Surrogate-model predictions for real and hypothetical materials.

We ran ML-r²SCAN with HSE06 band edges on tin at the germanium position (Sn_{Ge}) in BaGe2 in Pnma (in the growth regime where the defect forms most readily) (remark: further charges may be stable) and found that its midgap formation energy is 0.12 eV. We ran ML-r²SCAN on BaMg2S3 in Immm and found that its estimated VBM–CBM gap is 2.46 eV. We ran ML-HSE06 with spin–orbit coupling on InGaAs (In fraction 0.625)/InAlP (In fraction 0.875) on GaP(001) (remark: this method failed a lab check) and found that its conduction band offset E_c(In0.875Al0.125P) − E_c(In0.625Ga0.375As) is 0.32 eV. We ran ML-BEEF-vdW, on RPBE's structures on the (001) surface of RbCeMnTe3 in Cmcm and found that its energy of adsorption E_ad of hydrogen at the BEEF-vdW level is 0.39 eV. We ran ML-r²SCAN+rVV10 on an I41md NbP(001)/R-3c NdAlO3(01-12) stack (remark: this method failed a lab check) and found that its work of separation W_sep is 2.10 J/m^2. We ran ML-r²SCAN with HSE06's shift on Se16Ta48Te36 glass (remark: a learned potential made the glass; this method failed a lab check) and found that its estimated E_Tauc is 1.84 eV. We ran ML-r²SCAN+rVV10 on a (100) slab of Au3SnBi2 in Cmcm and found that its surface formation energy is 0.72 J/m^2. We ran ML-r²SCAN+rVV10 on Nb2O5-HfO2-ZrO2 glass (26.9 mol% HfO2 and 23.9 mol% ZrO2, balance Nb2O5) (remark: a learned potential made the glass) and found that its ρ is 5.25 g/cm³. We ran ML-r²SCAN+rVV10 on F-43m CdS(110) on Pnma GdScO3(001) (remark: this method failed a lab check) and found that its work of separation W_sep is 1.22 J/m^2. We ran ML-r²SCAN+rVV10 on a (10-1) slab of NdBi3Se6 in P21/m (remark: 4f levels left out) and found that its valence band maximum below the vacuum level is 4.97 eV. We ran ML-r²SCAN+rVV10 with HSE06 band edges on Pnma SrTa2O6(100)/P63/mmc WSe2(0001) and found that its valence band offset E_v(SrTa2O6) − E_v(WSe2) is -2.99 eV. When a (221) slab of Li2O in P42/mnm is calculated with ML-r²SCAN, the valence band maximum below the vacuum level is 3.79 eV.